Estimated by a model fitted to DFT

[estimated r2SCAN+rVV10] Pm-3n W(110) on Pnma BaI2(100) (remark: this method failed a lab check: work of separation): W_sep = 0.88 J/m^2
[estimated r2SCAN+rVV10] Fm-3m TbAs(100) on I4/mcm Hf2Si(001): W_sep = 2.64 J/m^2
[estimated r2SCAN+rVV10] cubic Yb(100)/orthorhombic LaGaO3(001) interface (remark: this method failed a lab check: work of separation): W_sep = 1.78 J/m^2
[estimated r2SCAN+rVV10] tetragonal AlInAs2(001) [zincblende (100)]/tetragonal ZnGa2Te4(100) interface: W_sep = 0.43 J/m^2
[estimated r2SCAN+rVV10] R-3m Y2C(0001) on P63/mmc Tc(0001): W_sep = 3.37 J/m^2
[estimated r2SCAN+rVV10] orthorhombic CoGe2(110)/rhombohedral Y2C(0001) interface: W_sep = 3.24 J/m^2
[estimated r2SCAN+rVV10] Fm-3m YPo(100) on Pnma YF3(010) (remark: this method failed a lab check: work of separation): W_sep = 0.26 J/m^2
[estimated r2SCAN+rVV10] tetragonal SrHCl(001)/cubic Rb2Se(111) interface: W_sep = 0.14 J/m^2
[estimated r2SCAN+rVV10] rhombohedral Bi4Se3(0001)/orthorhombic ZrGe(010) interface: W_sep = 1.36 J/m^2
[estimated r2SCAN+rVV10] cubic Ge(110)/cubic NaI(110) interface: W_sep = 0.41 J/m^2
[estimated r2SCAN+rVV10] cubic LaRh2(111)/hexagonal YCu5(11-21) interface: W_sep = 2.78 J/m^2
[estimated r2SCAN+rVV10] Fm-3m TbAs(100) on Fm-3m LiI(110) (remark: this method failed a lab check: work of separation): W_sep = 0.53 J/m^2